In1 Na1 S2 [R-3m] was studied in ML-r²SCANh (remark: without LO-TO splitting), where its highest zone-center phonon equals 294 cm-1.
a TaC contact on InAlP2 (001) was studied in ML-r2SCAN, where its interface energy equals 1.0 J/m².
Cr1 Mn2 Pt1 [P4/mmm] was studied in ML-r2SCAN, where its shear modulus equals 77 GPa.
Within ML-r2SCAN, H2 La2 Se1 Te1 [P-3m1] is found to have a hole mass of 0.6 m_e.
Within an ML model of a learned potential, non-crystalline As24Ge11Se59Si6 is found to have a density of 3.9 g/cm³.
The point defect Si_{V} in Ba2 N3 V1 [Cmce] was studied in ML-HSE06 (remark: further charges may be stable), where its transition level above valence band (+1/0) equals 0.1 eV.
Within ML-r2SCAN, AuGa2 on Si(001), with segregated C is found to have an interface energy of 1.0 J/m².
Within ML-r2SCAN, the (120) surface plane of Pt4 Ru1 [I4/m] is found to have a work function of 5.2 eV.
Within an ML model of a learned potential, amorphous Si-Y-Ta-O (cation ratio Si:Y:Ta = 76:12:12) is found to have a density of 3.1 g/cm³.
Within ML-r²SCAN+rVV10, tetragonal V5Si3 (101)/tetragonal MgH2 (110) (remark: this method failed a lab check) is found to have a work of separation of 1.7 J/m².
Within ML-r2SCAN, the (11-20) surface plane of Al1 Nb1 O6 Sr1 Zn1 [R3] is found to have a surface energy of 1.3 J/m2.
Within ML-r²SCAN+rVV10, the (105) surface of RbHg3Bi [I4mm] is found to have a surface energy of 0.4 J/m2.
The point defect V_{O} in O3 Pb1 Ti1 [R3c] (in the growth that favours it most) was studied in ML-r²SCAN with HSE06 band edges (remark: further charges may be stable), where its formation energy with Fermi level in mid gap equals 0.8 eV.
Within ML-r²SCAN+rVV10, tetragonal Cu2ZnGeTe4 (100)/cubic ZnS (111)B, lattice match 2 (remark: this method failed a lab check) is found to have a work of separation of 1.0 J/m².
cubic TbMg (110)/tetragonal OsAl2 (001) was studied in ML-r²SCAN+rVV10 (remark: this method failed a lab check), where its work of separation equals 2.5 J/m².
tetragonal V8N (110) deposited on rhombohedral Al2O3 (0001) was studied in ML-r²SCAN+rVV10 with HSE06 band edges (remark: this method failed a lab check), where its electron barrier equals 3.5 eV.